These calculated values have been blurred a little, so none is exact

{"formula": "bixbyite Y2O3", "case": "interstitially diffusing Li in charge state +1", "xc": "approximate r2SCAN", "migration barrier (in all three dimensions) [eV]": 0.59}
{"formula": "GaN", "sg": "P63mc", "case": "Sb_i in charge state -1, wurtzite", "xc": "approximate HSE06", "remark": "In r2SCAN a form with the displaced host atom further from the guest, or the host further rearranged, lies up to 0.3 eV below the lowest compact form", "migration enthalpy (within the (0 0 1) plane) [eV]": 2.05}
{"formula": "GeO2", "sg": "P42/mnm", "case": "interstitial Au diffusion, rutile, charge +3", "xc": "approximate r2SCAN", "energy barrier for diffusion (excluding formation) (along [0 0 1]) [eV]": 0.56}
{"formula": "SiC", "case": "B atom at an interstitial site [+3], 4H", "xc": "approximate HSE06", "migration energy (within the (0 0 1) plane) [eV]": 1.25}
{"formula": "rhombohedral YOF", "case": "P on interstitial sites in the -1 charge state", "xc": "approximate HSE06", "long-range migration barrier (in all three dimensions) [eV]": 1.07}
{"formula": "MoS2", "sg": "P63/mmc", "case": "O hopping via vacancies, bulk 2H, on S's site, paired with a vacancy of S, charge 0", "xc": "approximate HSE06", "remark": "At the highest saddle the closed shell isn't the lowest electronic state; If the spin changes on the way, to 2 unpaired electrons, the barrier in r2SCAN could be as low as 2.74 eV; If the spin changes on the way, to 2 unpaired electrons, the barrier in HSE06 could be as low as 2.54 eV", "rate-limiting migration barrier (within the (0 0 1) plane) [eV]": 2.73}
{"formula": "monoclinic HfO2", "case": "interstitially diffusing Ag with charge +2, unpaired electrons: 1", "xc": "approximate HSE06", "migration enthalpy (within the (1 0 0) plane) [eV]": 2.79}
{"formula": "BAs", "sg": "F-43m", "case": "In interstitial carrying total charge +1, zinc-blende", "xc": "approximate HSE06", "remark": "In r2SCAN another form that isn't compact lies up to 0.4 eV below the one that the barrier counts from", "kinetic barrier to long-range diffusion (at least along [1 0 0]) [eV]": 2.1}
{"formula": "Ni", "case": "interstitial He atoms, fcc", "xc": "approximate r2SCAN", "migration barrier (in all three dimensions) [eV]": 0.26}
{"formula": "BN", "case": "Hf_B bound to a nearest-neighbour B vacancy [-2], zinc-blende", "xc": "approximate HSE06", "migration enthalpy (in all three dimensions) [eV]": 4.96}
{"formula": "Y3Al5O12", "sg": "Ia-3d", "case": "Mg on interstitial sites in charge state +2, garnet", "xc": "approximate HSE06", "migration energy (in all three dimensions) [eV]": 0.88}
{"formula": "bixbyite In2O3", "case": "mobile interstitial Ge [+2]", "xc": "approximate r2SCAN", "kinetic barrier to long-range diffusion (in all three dimensions) [eV]": 1.13}
{"formula": "Al2O3", "sg": "R-3c", "case": "As on interstitial sites carrying total charge +5, corundum", "xc": "approximate r2SCAN", "remark": "r2SCAN's barrier changed by +0.56 eV from the smaller supercell to the larger, so it may not be converged in the cell's size", "migration barrier (in all three dimensions) [eV]": 4.01}
{"formula": "La2O3", "sg": "P-3m1", "case": "Na migration by the interstitial mechanism, hexagonal, charge +1", "xc": "approximate r2SCAN", "energy barrier for diffusion (excluding formation) (within the (0 0 1) plane) [eV]": 1.34}